Surrogate-model predictions

{"compound": "silicon (Si)", "system": "hafnium–chlorine complex (Hf_{Si}–Clᵢ)", "method": "ML-estimated HSE06", "association energy (> 0 is attractive) for Fermi energy at the conduction band edge [eV]": 0.44}
{"compound": "monoclinic HfO2", "space_group": "P21/c", "system": "C on O's site next to interstitial Fe", "method": "ML-estimated HSE06", "association energy (> 0 is attractive) for C_{O}⁺ + Feᵢ⁺ ⇌ (C_{O}-Feᵢ)²⁺ [eV]": 1.4}
{"compound": "bixbyite In2O3", "space_group": "Ia-3", "system": "Cu on In's site next to Zr on In's site", "method": "ML-predicted HSE06", "association energy (> 0 is attractive) for Cu_{In}⁺ + Zr_{In}⁺ ⇌ (Cu_{In}-Zr_{In})²⁺ [eV]": -0.16}
{"compound": "hexagonal boron nitride", "system": "titanium–sodium complex (Ti_{B}–Naᵢ)", "method": "ML-estimated HSE06", "association energy (> 0 is attractive) for Ti_{B}⁻ + Naᵢ⁺ ⇌ (Ti_{B}-Naᵢ)⁰ [eV]": 2.27}
{"compound": "gallium nitride (GaN)", "system": "fluorine–vacancy complex (FN–VN)", "method": "estimated HSE06", "association energy (> 0 is attractive) for Fermi energy at the conduction band edge [eV]": 0.88}
{"compound": "monoclinic zirconium dioxide", "space_group": "P2₁/c", "system": "fluorine–lithium complex (Fᵢ–Liᵢ)", "method": "surrogate HSE06", "association energy (> 0 is attractive) for Fermi level at the host's own trapped hole's level [eV]": 0.09}
{"compound": "beta-silicon nitride", "space_group": "P6₃/m", "system": "silicon–zinc complex (SiN–ZnSi)", "method": "ML-HSE06", "association energy (> 0 is attractive) for Fermi energy at the valence band edge [eV]": 7.02}
{"compound": "zinc-blende GeSi", "system": "gallium–sulfur complex (GaSi–SGe), chemically ordered alloy", "method": "ML-HSE06", "association energy (> 0 is attractive) for Ga_{Si}⁻ + S_{Ge}⁰ ⇌ (Ga_{Si}-S_{Ge})⁻ [eV]": 0.6}